MgBeSe2 in #1
functional: ML-r2SCAN+rVV10
hole mass: 1.0 m_e

KGd2CuSe4 in Cmcm
functional: ML-r2SCAN+rVV10
hole mass: 0.8 m_e

potassium plumbite in #2
functional: ML-r2SCAN
hole mass: 4 m_e

TmCu2O4 in #88
functional: ML-r2SCAN
hole mass: 7 m_e

Sn14OsC7Br18 in #9
functional: ML-r2SCAN+rVV10
hole mass: 5 m_e

BaCd2Zn2Se5 in #115
functional: ML-r2SCAN+rVV10
hole mass: 0.8 m_e

C18F16 in #166
functional: ML-r2SCAN
hole mass: 5 m_e

AgPdBr3 in #2
functional: ML-r2SCAN+rVV10
hole mass: 2.1 m_e